Values estimated by a neural network for possibly hypothetical materials (not calculations):

When In0.75Al0.25P/In0.6875Al0.3125As0.375P0.625 on InP(001) is calculated with ML-HSE06 with spin–orbit coupling (remark: this method failed a lab check), the valence-band offset (first layer minus the second layer) is -0.11 eV.
When In0.6875Ga0.3125As/AlSb on GaSb(001) is calculated with ML-HSE06 with spin–orbit coupling (remark: this method failed a lab check), the valence-band offset (first layer minus the second layer) is -0.08 eV.
We ran ML-HSE06 with spin–orbit coupling on the In0.25Al0.625Ga0.125As–In0.5Ga0.5As heterointerface, pseudomorphic on InAs0.6875P0.3125(001) (remark: this method failed a lab check) and found that its valence-band offset (first layer minus the second layer) is -0.22 eV.
We ran ML-HSE06 with spin–orbit coupling on the Zn0.75Mg0.25Se–GaAs heterointerface, pseudomorphic on AlAs0.6875P0.3125(001) (remark: this method failed a lab check) and found that its valence-band offset (first layer minus the second layer) is -1.11 eV.
We ran ML-HSE06 with spin–orbit coupling on the Al0.4375Ga0.5625N–In0.125Al0.875N heterointerface, pseudomorphic on Al0.625Ga0.375N(0001) (remark: this method failed a lab check) and found that its valence-band offset (first layer minus the second layer) is 0.11 eV.
We ran ML-HSE06 with spin–orbit coupling on the In0.375Al0.625As0.4375Sb0.5625–GaAs0.25Sb0.75 heterointerface, pseudomorphic on Zn0.75Mg0.25Te(110) (remark: this method failed a lab check) and found that its valence-band offset (first layer minus the second layer) is -0.43 eV.
When AlAs0.625Sb0.375/In0.4375Al0.375Ga0.1875As on AlAs0.8125Sb0.1875(001) is calculated with ML-HSE06 with spin–orbit coupling (remark: this method failed a lab check), the valence-band offset (first layer minus the second layer) is 0.17 eV.
We ran ML-HSE06 with spin–orbit coupling on AlSb/In0.625Al0.1875Ga0.1875As0.5Sb0.5 on GaSb(001) (remark: this method failed a lab check) and found that its valence-band offset (first layer minus the second layer) is -0.09 eV.
We ran ML-HSE06 with spin–orbit coupling on the GaAs0.25Sb0.75–InAs0.3125P0.6875 heterointerface, pseudomorphic on InP(001) (remark: this method failed a lab check) and found that its valence-band offset (first layer minus the second layer) is 0.85 eV.
When the InAs0.8125P0.1875–In0.9375Ga0.0625As heterointerface, pseudomorphic on InP(001) is calculated with ML-HSE06 with spin–orbit coupling (remark: this method failed a lab check), the valence-band offset (first layer minus the second layer) is -0.08 eV.
When In0.6875Al0.3125As0.75P0.25/In0.6875Al0.3125As on InP(001) is calculated with ML-HSE06 with spin–orbit coupling (remark: this method failed a lab check), the valence-band offset (first layer minus the second layer) is -0.13 eV.
When the AlAs0.9375P0.0625–Zn0.6875Cd0.3125Se0.5625Te0.4375 heterointerface, pseudomorphic on GaAs(001) is calculated with ML-HSE06 with spin–orbit coupling (remark: this method failed a lab check), the valence-band offset (first layer minus the second layer) is -0.38 eV.